Properties predicted by machine learning for known or invented materials (not calculations).

Calculations on a-Bi2O3-TeO2-ZrO2 (molar ratio 37.9:53.8:8.3) with ML-r²SCAN+rVV10 (remark: a learned potential made the glass) yield an energy of formation from the elements of -1.4 eV per atom.